Machine-learning estimates, not calculations

Formula, Symmetry, Case, Functional, Result
wurtzite BeO, P63mc, first-neighbour pair formed by Cr at an interstitial site and the F_i defect, surrogate HSE06, binding energy (positive if they attract) (Cr_i(0) + F_i(-1) → Cr_i–F_i(-1)) 0.77 eV
rutile (TiO2), -, Cl on O's site next to Mg on Ti's site, ML-estimated HSE06, binding energy for all-neutral constituents 3.22 eV
diamond-cubic Ge, Fd-3m, N on the Ge sublattice next to Na at an interstitial site, surrogate HSE06, binding energy of the complex formed via N_Ge(-1) + Na_i(+1) → N_Ge–Na_i(0) 0.91 eV
ferroelectric orthorhombic HfO2, -, N on O's site next to Sc on Hf's site, ML-estimated HSE06, binding energy (positive if they attract) (Fermi level at the host's own trapped hole's level) 0.59 eV
rhombohedral LaAlO3, R-3c, 1NN complex of interstitial Cl with an empty Al lattice site, ML-estimated HSE06, defect-pair binding energy for v_Al(-3) + Cl_i(+1) → v_Al–Cl_i(-2) 2.24 eV
bixbyite In2O3, Ia-3, S substituting for O paired with one Hf atom in place of a host In atom at nearest-neighbour distance, surrogate HSE06, binding energy (positive if they attract) (Hf_In(+1) + S_O(+2) → Hf_In–S_O(+3)) -0.84 eV
4H-SiC, -, Te on Si's site next to a vacancy of C, surrogate HSE06, fixed-charge binding energy (q = +2) 2.31 eV
"SiGe, ordered as zinc blende (the real alloy is random)", -, Ge interstitial and the H interstitial side by side, ML-estimated HSE06, neutral binding energy 1.67 eV